# Predictions of a model fitted to DFT for possibly hypothetical materials (not simulated directly)

Task: estimate the ML-DFT (r2SCAN) result for Ir4 Si3 Y2 Zn1 in P-4m2, No. 115.
Answer: density of states at the Fermi level 0.555 per eV per atom

Task: estimate the ML-DFT (r2SCAN) result for Au2FeGa in Fm-3m.
Answer: density of states at the Fermi level 0.420 per eV per atom

Task: estimate the ML-DFT (r2SCAN) result for Nb3 Rh5 Zn7 in P6₃/mmc, No. 194.
Answer: density of states at the Fermi level 0.434 per eV per atom

Q: What does ML-DFT (r2SCAN) give for F42 K15 Na3 Zn10 in Im-3m, No. 229?
A: The density of states at the Fermi level is 0.255 per eV per atom.